# Learned estimates of DFT results for known or invented materials

According to ML-DFT (r2SCAN), amorphous Se<sub>54</sub>Te<sub>27</sub>Ge<sub>19</sub> (remark: a learned potential made the glass) has a DC dielectric constant of 12.5.

At the ML-DFT (r2SCAN) level, amorphous MgO-HfO<sub>2</sub>-Al<sub>2</sub>O<sub>3</sub> (molar ratio 52.5:35.8:11.7) (remark: a learned potential made the glass) shows a DC dielectric constant of 13.2.

At the ML-DFT (r2SCAN) level, amorphous As<sub>38</sub>Se<sub>33</sub>Ge<sub>29</sub> (remark: a learned potential made the glass) shows a DC dielectric constant of 14.5.

At the ML-DFT (r2SCAN) level, amorphous Se<sub>34</sub>Mg<sub>32</sub>Si<sub>24</sub>Ge<sub>10</sub> (remark: a learned potential made the glass) shows a DC dielectric constant of 11.9.

At the ML-DFT (r2SCAN) level, amorphous SnO<sub>2</sub>-In<sub>2</sub>O<sub>3</sub>-Ga<sub>2</sub>O<sub>3</sub>-ZnO (molar ratio 51.3:16.4:15.1:17.1) (remark: a learned potential made the glass) shows a DC dielectric constant of 14.5.

At the ML-DFT (r2SCAN) level, amorphous HfO<sub>2</sub>-Nb<sub>2</sub>O<sub>5</sub> (molar ratio 89.5:10.5) (remark: a learned potential made the glass) shows a DC dielectric constant of 20.1.

At the ML-DFT (r2SCAN) level, amorphous In<sub>2</sub>O<sub>3</sub>-ZnO-GeO<sub>2</sub>-HfO<sub>2</sub> (molar ratio 41.8:34:12.8:11.3) (remark: a learned potential made the glass) shows a DC dielectric constant of 15.5.

At the ML-DFT (r2SCAN) level, amorphous Sb24As18Se53Te5 (remark: a learned potential made the glass) shows a DC dielectric constant of 21.5.

According to ML-DFT (r2SCAN), amorphous TiO<sub>2</sub>-SiO<sub>2</sub>-Nb<sub>2</sub>O<sub>5</sub>-B<sub>2</sub>O<sub>3</sub> (molar ratio 55.8:27.9:13.4:2.9) (remark: a learned potential made the glass) has a DC dielectric constant of 15.9.

At the ML-DFT (r2SCAN) level, amorphous Ba<sub>0.72</sub>Ti<sub>0.28</sub>O<sub>0.6</sub>N<sub>0.45</sub> (remark: a learned potential made the glass) shows a DC dielectric constant of 17.9.

According to ML-DFT (r2SCAN), amorphous SiO<sub>2</sub>-doped ZrO<sub>2</sub> (4 mol% SiO<sub>2</sub>) (remark: a learned potential made the glass) has a DC dielectric constant of 23.3.

According to ML-DFT (r2SCAN), amorphous Ga<sub>2</sub>O<sub>3</sub>-SnO<sub>2</sub> (molar ratio 51.5:48.5) (remark: a learned potential made the glass) has a DC dielectric constant of 12.7.

According to ML-DFT (r2SCAN), amorphous Hf96Ta4 oxide (remark: a learned potential made the glass) has a DC dielectric constant of 19.4.

According to ML-DFT (r2SCAN), amorphous Hf62Sc38 oxynitride with 5% N (remark: a learned potential made the glass) has a DC dielectric constant of 20.4.

At the ML-DFT (r2SCAN) level, amorphous Al<sub>2</sub>O<sub>3</sub>-WO<sub>3</sub>-B<sub>2</sub>O<sub>3</sub> (molar ratio 43.8:43.8:12.5) (remark: a learned potential made the glass) shows a DC dielectric constant of 7.6.

According to ML-DFT (r2SCAN), amorphous SiO<sub>2</sub>-Al<sub>2</sub>O<sub>3</sub>-Li<sub>2</sub>O (molar ratio 69.3:16.3:14.4) (remark: a learned potential made the glass) has a DC dielectric constant of 5.58.

At the ML-DFT (r2SCAN) level, amorphous Zn61B18As17Ag4 oxide (remark: a learned potential made the glass) shows a DC dielectric constant of 10.7.

According to ML-DFT (r2SCAN), amorphous Ga41Si18Te29S12 (remark: a learned potential made the glass) has a DC dielectric constant of 15.4.

According to ML-DFT (r2SCAN), amorphous As49Ge6Se36S9 (remark: a learned potential made the glass) has a DC dielectric constant of 11.2.

At the ML-DFT (r2SCAN) level, amorphous Ti<sub>48</sub>Se<sub>42</sub>As<sub>10</sub> (remark: a learned potential made the glass) shows a DC dielectric constant of 19.1.

At the ML-DFT (r2SCAN) level, amorphous Se<sub>64</sub>Ge<sub>25</sub>In<sub>11</sub> (remark: a learned potential made the glass) shows a DC dielectric constant of 11.2.

According to ML-DFT (r2SCAN), amorphous In<sub>2</sub>O<sub>3</sub>-TiO<sub>2</sub>-WO<sub>3</sub> (molar ratio 66.7:18.3:15) (remark: a learned potential made the glass) has a DC dielectric constant of 18.4.

At the ML-DFT (r2SCAN) level, amorphous Al<sub>2</sub>O<sub>3</sub>-ZrO<sub>2</sub>-WO<sub>3</sub> (molar ratio 41.8:34:24.1) (remark: a learned potential made the glass) shows a DC dielectric constant of 12.2.

At the ML-DFT (r2SCAN) level, amorphous As<sub>30</sub>Se<sub>50</sub>Te<sub>20</sub> (remark: a learned potential made the glass) shows a DC dielectric constant of 14.8.